Surrogate-model predictions

Formula & Symmetry & Case & Theory & E$_{bind}$ for ($\mathrm{Sc_{Hf}}$-$\mathrm{K_{i}}$)$^{2-}$ formed from $\mathrm{Sc_{Hf}}^{-}$ + $\mathrm{K_{i}}^{-}$ (positive if bound) [eV] \\
\hline
orthorhombic HfO$_2$ & Pca2$_1$, #29 & scandium-potassium pair ($\mathrm{Sc_{Hf}}$–$\mathrm{K_{i}}$) & surrogate HSE06 & 0.19 \\